Estimated by a model fitted to DFT

crystal; functional; remark; work of separation [J/m²]
P63/mmc NbSe2(0001) on Fd-3m HfW2(111); ML-predicted r2SCAN+rVV10; -; 2.84
Pnnm OsAs2(010) on Fm-3m ZrO2(111); ML-predicted r2SCAN+rVV10; -; 0.88
MgGeP2(110) [I-42d]/AlP(110) [F-43m] interface; ML-predicted r2SCAN+rVV10; -; 2
Sn(100) in contact with LaGaO3(010); ML-predicted r2SCAN+rVV10; this method failed a lab check: a work of adhesion's change between two substrates; 1.37